Surrogate-model predictions

Compound; Method; Remark; Work of separation [J/m²]
perovskite calcium stannate (001)/HgCdTe2(100) [zincblende (110)] interface; surrogate r²SCAN+rVV10; -; 0.59
SrNbO3(100)/barium magnesium fluoride (010) interface; surrogate r²SCAN+rVV10; this method failed a lab check: work of separation; 0.86
niobium(110)/Gd2BiO2(001) interface; surrogate r²SCAN+rVV10; -; 2.86
tantalum arsenide (101)/tin(100) interface; surrogate r²SCAN+rVV10; -; 1.82
yttrium disilicate (111) with a strontium(001) overlayer; surrogate r²SCAN+rVV10; this method failed a lab check: a work of adhesion's change between two substrates; 0.88
thorium monotelluride (111)/potassium(110) interface; surrogate r²SCAN+rVV10; -; 0.62
Nb3Se4(11-20)/β-W(100) interface; surrogate r²SCAN+rVV10; -; 2.57
Fm-3m HfC(100) on Cmcm HfSi2(010); surrogate r²SCAN+rVV10; -; 2.78
Bi2Te2Se(0001)/cadmium fluoride (111) interface; surrogate r²SCAN+rVV10; -; 0.29
tetragonal hafnium oxide (101)/Ag2BaGeS4(110) interface; surrogate r²SCAN+rVV10; -; 0.63
hafnium trisulfide (001)/chromia(01-12) interface; surrogate r²SCAN+rVV10; -; 0.41
Fm-3m NbN(100) on I4/m Ba2CaWO6(110); surrogate r²SCAN+rVV10; this method failed a lab check: work of separation; 2.15
PtIn2(110)/boron phosphide (110) interface; surrogate r²SCAN+rVV10; this method failed a lab check: work of separation; 1.82
Fm-3m LaBi(100) on P42/mnm FeF2(001); surrogate r²SCAN+rVV10; this method failed a lab check: work of separation; 1.81
orthorhombic bismuth vanadate (010)/manganese sulfide (100) interface; surrogate r²SCAN+rVV10; -; 0.99
indium fluoride (10-14)/copper(I) chloride (110) interface; surrogate r²SCAN+rVV10; -; 0.69